Surrogate-model predictions

## monoclinic HfO2 (P21/c), Fe on Hf's site next to Ti on Hf's site
ML-HSE06 results
pairing energy (positive means attraction) for (Fe(Hf)–Ti(Hf))•• formed from Fe(Hf)• + Ti(Hf)•: -0.02 eV

## 4H-carborundum (P6_3mc, No. 186), Cl–Li complex (Cl(C)–Li(C))
surrogate HSE06 results
remark: shallow levels aren't counted
(2+/1+) double donor level above the valence band: 1.04 eV